ML estimates (not calculations):

ML-r²SCAN+rVV10 with HSE06 band edges run on antifluorite K2Te (110) covered by orthorhombic Y3Ge4 (001) (remark: this method failed a lab check) finished: Schottky barrier height for electrons = 0.72 eV
ML-HSE06 with spin–orbit coupling run on GaAs1−xSbx (x = 0.6875)/HgxMg1−xS (x = 0.6875) interface on GaAs(110) (remark: this method failed a lab check) finished: Ec(second layer) - Ec(first layer) = -0.74 eV
ML-r²SCAN run on Ti19Ge2S36 (P-3m1), (0001) surface finished: WF = 5.40 eV
ML-r²SCAN run on amorphous SiO2/HfO2 with an oxide layer of 50% Ac and 50% Tl, at 10.9×10¹⁴ cations/cm² (remark: a learned potential made the glass; this method failed a lab check; the HfO2 is largely crystalline) finished: threshold voltage shift ΔVth = -0.909 V
ML-r²SCAN+U run on strontium ruthenium oxide (Sr2RuO5) (P4/nmm), neutral O vacancy, O-rich chemical potentials finished: formation energy E_f = 0.69 eV
ML-r²SCAN run on CaAl2Si2O8 (Pnnm), temperature: 300 finished: isotopically pure average lattice thermal conductivity at 300 K (r2SCAN, BTE) = 5.7 W m-1 K-1
ML-r²SCAN+rVV10 run on Tc2H2I3Cl (P3m1) finished: effective hole mass = 3.24 m_0
ML-PBE0 run on lanthanum manganese niobium oxide (LaMnNbO6) (P312) finished: electronic part of the relative permittivity (εel) = 4.73
ML-r²SCAN run on intermetallic YCu3Ag2 (P63/mmc) finished: shear modulus = 33.9 GPa
ML-r²SCANh run on Ag24NbSb7S32 (Cm) finished: ΔEf = -0.25 eV atom⁻¹
ML-r²SCAN+rVV10 run on SrLaYScO5Cl (P4/nmm) finished: predicted VBM–CBM gap = 4.10 eV
an ML model of the study of adsorption in HSE06 (starting from r²SCAN's structures) run on Cs4Li7Ge2 (R-3m), (0001) surface finished: H adsorption energy (HSE06) = -0.33 eV